Surrogate-model predictions

Calculations on R-3m PtCoO2(01-12) on Pm-3m Ti3AlC(100) with ML-predicted r2SCAN+rVV10 yield a W_sep of 3.57 J/m^2.

With ML-predicted r2SCAN+rVV10, we obtain for Ru2Si(010) [Pnma]/CaPtO3(110) [Cmcm] (remark: this method failed a lab check: work of separation) a W_sep of 3.46 J/m^2.

With ML-predicted r2SCAN+rVV10, we obtain for Pm-3m Ni3Si(100) on P41212 SiO2(100) (remark: this method failed a lab check: work of separation) a W_sep of 2.42 J/m^2.

With ML-predicted r2SCAN+rVV10, we obtain for the interface between Ta(110) and Na2O(111) (remark: this method failed a lab check: a work of adhesion's change between two substrates) a W_sep of 0.47 J/m^2.

Calculations on P4/nmm PaAs2(001) on Fdd2 Y3Ge5(011) with ML-predicted r2SCAN+rVV10 yield a W_sep of 1.29 J/m^2.

Calculations on the interface between Al3Sc(111) and GaPO4(01−12) with ML-predicted r2SCAN+rVV10 (remark: this method failed a lab check: a work of adhesion's change between two substrates) yield a W_sep of 1.47 J/m^2.

With ML-predicted r2SCAN+rVV10, we obtain for Au(111) [Fm-3m]/SmSF(001) [P4/nmm] (remark: this method failed a lab check: work of separation) a W_sep of 0.81 J/m^2.

Calculations on RbTmS2(10-11) [R-3m]/AlGaN2(110) [Pmc21] [wurtzite (10-10)] with ML-predicted r2SCAN+rVV10 yield a W_sep of 0.87 J/m^2.